1. rhombohedral calcium ruthenium indium arsenide (CaRuIn4As2) in No. 166: ML-DFT (r2SCAN) G 28.4 GPa
2. amorphous Al70Si30 oxynitride with 20% N: ML-r²SCAN with HSE06's shift (remark: a learned potential made the glass; this method failed a lab check) predicted optical band gap E_g from the Tauc plot 5.34 eV
3. tetragonal Hf3Ge(100)/tetragonal CuGaS2(101) interface: ML-r²SCAN+rVV10 with HSE06 band edges (remark: this method failed a lab check) electron Schottky barrier 0.93 eV
4. triclinic scandium molybdenum oxide (ScMoO3) in No. 2: ML-r²SCAN+U and HSE06 static dielectric constant 15.1
5. CaSb2S4 in Cccm, (011) surface: ML-DFT (r2SCAN) ionization potential 5.54 eV
6. tetragonal strontium lanthanum germanide (SrLaGe) in No. 129: ML-DFT (r2SCAN) free-carrier plasma frequency 1.44 eV
7. ZnSnAsP in I212121, Sn vacancy, in the growth that favours it most: ML-r²SCAN with HSE06 band edges (remark: further charges may be stable) formation energy (E_F = E_g/2) 1.74 eV
8. orthorhombic Y2Ni2Hg intermetallic in No. 65: ML-DFT (r2SCAN) predicted band gap 0.00 eV
9. Ta–B amorphous alloy (86 at.% Ta and 14 at.% B, density 2.335 g/cm³): ML-r²SCAN+rVV10 (remark: a learned potential made the glass) formation energy relative to the pure elements 0.20 eV per atom
10. rhombohedral gadolinium terbium oxide (Gd3TbO6) in No. 148, (0001) slab: ML-DFT (r2SCAN) γ_surf 1.36 J/m^2
11. monoclinic Zn2Cd2SiGeS4 in No. 15: ML-DFT (r2SCAN) formation energy per atom -0.62 eV per atom
12. orthorhombic Ca3Zn8Sn3 intermetallic in No. 71: ML-DFT (r2SCAN) bulk modulus B_0 58 GPa
13. a-Si–Sb–Se (16 at.% Si, 14 at.% Sb and 70 at.% Se): ML-r²SCAN+rVV10 (remark: a learned potential made the glass) dens. 4.14 g/cm³
14. Sr2HgCdSe4 in I-42m: ML-r²SCAN+rVV10 effective mass of holes 0.99 m_e
15. Bi2Te2S in R-3m, Bi and Te on each other's sites, charge: 0: ML-r²SCAN+rVV10 formation energy of a pair of neighbouring anti-site defects 1.64 eV
16. BL MnBr2: ML-r²SCAN+rVV10 (remark: this method failed a lab check) work of separation 0.195 J/m^2
17. amorphous Al42C36Lu22 oxide: ML-r²SCAN+rVV10 (remark: a learned potential made the glass) dens. 4.68 g/cm³
18. FrRb7O3 in P3m1: ML-r²SCAN+rVV10 formation energy per atom -0.91 eV per atom
19. tetragonal AcInTeSe in No. 119: ML-r²SCAN+rVV10 (remark: without LO-TO splitting) highest optical phonon frequency at Γ 141 cm⁻¹
20. trigonal hafnium tantalum indium nitride (Hf3Ta9In2N14) in No. 162: ML-DFT (r2SCAN) G 92 GPa
21. a-In0.51Ti0.2Ga0.15Sn0.14Ox: ML-r²SCAN+rVV10 (remark: a learned potential made the glass) dens. 6.11 g/cm³
22. monoclinic gallium aluminum nitride (GaAl3N4) in No. 6, silicon substitutional on gallium: ML-r²SCAN with HSE06 band edges (remark: further charges may be stable) ε(+1/0) − E_v 4.89 eV
23. monoclinic La3Ir2Al4 intermetallic in No. 12, (31-1) slab: ML-DFT (r2SCAN) γ_surf 1.06 J/m^2
24. 1L-SnS2 in contact with TaC(100): ML-r²SCAN+rVV10 with HSE06 band edges (remark: this method failed a lab check) electron Schottky barrier 0.14 eV